Estimated by a model fitted to DFT

compound; method; ideal work of separation [J m-2]
cubic ZnS(111)B/rhombohedral SnSb2Te4(0001) junction; estimated r2SCAN+rVV10; 0.34
P2/c YTaO4(010) on Pmn21 Cu2HgSiSe4(010); estimated r2SCAN+rVV10; 0.27
Im-3m Na(110) on I4/mcm Co2B(101); estimated r2SCAN+rVV10; 1.61
cubic YPd3(110)/hexagonal Ti2AlC(0001) junction; estimated r2SCAN+rVV10; 4.31